Machine-learning estimates, not calculations

| Compound | Theory | Remark | Work of separation [J/m²] |
|---|---|---|---|
| TaNi2 (110) [I4/mmm]/Mo (111) [Im-3m] | surrogate r²SCAN+rVV10 | - | 5.01 |
| P63/mcm Hf5Si3(0001) on R-3m KYS2(0001) | surrogate r²SCAN+rVV10 | this method failed a lab check: work of separation | 1.02 |